Machine-learning estimates, not calculations

1. I4/mcm Mo2B(101) on top of I4/mmm Y2BiO2(103): ML-estimated r²SCAN+rVV10 separation work 2.24 J/m^2
2. P-3m1 Co2AlSi2(0001) on top of P6/mmm TaB2(10-12): ML-estimated r²SCAN+rVV10 separation work 3.15 J/m^2
3. P2_12_12_1 KAs(001) on top of F-43m BP(100): ML-estimated r²SCAN+rVV10 separation work 0.95 J/m^2
4. Pm-3m PdCu3(100) on top of C2/m As2Te3(001): ML-estimated r²SCAN+rVV10 (remark: this method failed a lab check: work of separation) separation work 1.66 J/m^2
5. P2_1/c MoO2(100) on top of R-3m CsICl2(01-12): ML-estimated r²SCAN+rVV10 (remark: this method failed a lab check: work of separation) separation work 0.7 J/m^2
6. Fm-3m NiSi2(111) on Cmcm ScGe(010): ML-estimated r²SCAN+rVV10 separation work 1.97 J/m^2
7. P63/mmc Re(0001) on Fddd TiSi2(010): ML-estimated r²SCAN+rVV10 separation work 4.79 J/m^2
8. Pm-3m NdZn(110) on top of Fd-3m LaMg2(100): ML-estimated r²SCAN+rVV10 separation work 1.85 J/m^2
9. P4_2/mnm GeO2(100) on top of Fm-3m Tl2PtCl6(111): ML-estimated r²SCAN+rVV10 separation work 0.24 J/m^2
10. C2/m TaSb2(10-1) on Fd-3m HfMo2(100): ML-estimated r²SCAN+rVV10 separation work 2.97 J/m^2
11. P-3m1 PtSe2(0001) on Ccce AuSn4(001): ML-estimated r²SCAN+rVV10 separation work 0.5 J/m^2
12. C2/m Nb6C5(11-1) on top of P6_3/mmc Mg(10-11): ML-estimated r²SCAN+rVV10 separation work 2.54 J/m^2
13. P6/mmm YGa2(10-11) on Pm-3m HfRu(110): ML-estimated r²SCAN+rVV10 separation work 3.01 J/m^2
14. Fm-3m CeO2(111) on Pc Ag2ZnSiS4(010): ML-estimated r²SCAN+rVV10 separation work 0.77 J/m^2
15. interface between Os(0001) and Al-terminated V2AlC(0001) (211 MAX type): ML-estimated r²SCAN+rVV10 (remark: this method has passed no lab check, and failed one on pairs that react) ideal work of separation (W_sep) 4.65 J/m^2
16. Pm-3m TmIn3(100) on top of Fm-3m BaO(100): ML-estimated r²SCAN+rVV10 (remark: this method failed a lab check: work of separation) separation work 0.84 J/m^2
17. P6_3/mmc Ho(0001) on top of I4_1md TaP(103): ML-estimated r²SCAN+rVV10 separation work 3.35 J/m^2
18. P-6m2 NbN(10-10) on top of F-43m ZnTe(110): ML-estimated r²SCAN+rVV10 (remark: this method failed a lab check: work of separation) separation work 0.47 J/m^2
19. R-3m PdCoO2(01-15) on R-3m CuRhO2(10-14): ML-estimated r²SCAN+rVV10 (remark: this method failed a lab check: work of separation) separation work 2.02 J/m^2
20. interface between Sn(100) and TaN-terminated Ta2N(11−21) (ε-Fe2N type): ML-estimated r²SCAN+rVV10 (remark: this method has passed no lab check, and failed one on pairs that react) ideal work of separation (W_sep) 2.39 J/m^2
21. P4/mbm Nb3Si2(110) on Pm-3m LaSn3(110): ML-estimated r²SCAN+rVV10 separation work 2.96 J/m^2
22. P4/mmm TaRu(101) on I41/amd WB(001): ML-estimated r²SCAN+rVV10 separation work 5.1 J/m^2
23. P-3m1 Co2AlSi2(0001) on top of Pm-3m HfRu(111): ML-estimated r²SCAN+rVV10 separation work 4.05 J/m^2
24. P6_3/mmc TaS2(0001) on top of Pnma IrSi(101): ML-estimated r²SCAN+rVV10 separation work 1.14 J/m^2
25. Fm-3m Cs2SnCl6(111) on top of I4/mcm RbN3(100): ML-estimated r²SCAN+rVV10 separation work 0.32 J/m^2
26. I4_1/amd Mo2N(001) on top of Pnma TcP3(100): ML-estimated r²SCAN+rVV10 (remark: this method failed a lab check: work of separation) separation work 2.72 J/m^2
27. Hf(0001) on SrMoO4(112) (scheelite structure): ML-estimated r²SCAN+rVV10 (remark: this method failed a lab check: a work of adhesion's change between two substrates) ideal work of separation (W_sep) 2.45 J/m^2
28. Cmcm CaAg(111) on top of P6_3/m Ti3Se4(10-10): ML-estimated r²SCAN+rVV10 separation work 1.25 J/m^2
29. Cmcm NbB(010) on top of Cmcm TlI(001): ML-estimated r²SCAN+rVV10 (remark: this method failed a lab check: work of separation) separation work 1.41 J/m^2
30. Fm-3m Au(111) on P21/m Zn3Mo2O9(001): ML-estimated r²SCAN+rVV10 (remark: this method failed a lab check: work of separation) separation work 0.75 J/m^2
31. Fm-3m ZrN(100) on P21/c HfO2(11-1): ML-estimated r²SCAN+rVV10 (remark: this method failed a lab check: work of separation) separation work 1.66 J/m^2
32. Al3Sc(111) on Si-ended V3Si(111) (A15 structure): ML-estimated r²SCAN+rVV10 (remark: this method has passed no lab check, and failed one on pairs that react) ideal work of separation (W_sep) 2.88 J/m^2